Predictions of a model fitted to DFT for real and hypothetical materials (not first-principles results)

When Sr3MnHfO7 in I4mm is calculated with ML-r2SCAN+U, the vibrational Helmholtz energy A_vib at 100 K is 54.4 meV per atom.

When Be31FeO32 in Fmm2 is calculated with ML-r2SCAN+U, the vibrational Helmholtz energy A_vib at 100 K is 115.5 meV per atom.